## Al3 Cu1 In4 Pt7 Zr3 [P21/m, monoclinic]
ML-r2SCAN meta-GGA results
DOS at the Fermi level: 0.366 per eV per atom

## Sb2 Se1 [P-3m1, trigonal]
ML-r²SCAN+rVV10 results
DOS at the Fermi level: 0.0503 per eV per atom

## Ti5Cu4B8 [Immm]
ML-r2SCAN meta-GGA results
DOS at the Fermi level: 0.273 per eV per atom

## B1 Re1 Ta1 Zr1 [F-43m, cubic]
ML-r2SCAN meta-GGA results
DOS at the Fermi level: 0.492 per eV per atom

## Y2NbIr4Co3 [P-4m2]
ML-r2SCAN meta-GGA results
DOS at the Fermi level: 0.561 per eV per atom

## Al3 Ca2 Cu7 [P2/m, monoclinic]
ML-r2SCAN meta-GGA results
DOS at the Fermi level: 0.421 per eV per atom

## Y4In2Ga7Ni2Rh11 [P4/mmm]
ML-r2SCAN meta-GGA results
DOS at the Fermi level: 0.371 per eV per atom

## LaZrRu2H6 [Fm-3m]
ML-r2SCAN meta-GGA results
DOS at the Fermi level: 0.287 per eV per atom